Surrogate-model predictions

Formula, Theory, Remark, Work of separation [J/m2]
LaNi₂ (100)/Bi₂Te₂S (0001) interface, ML-predicted r²SCAN+rVV10, this method failed a lab check: work of separation, 1.69
Bi₂Te₃ (0001)/SbI₃ (0001) interface, ML-predicted r²SCAN+rVV10, -, 0.25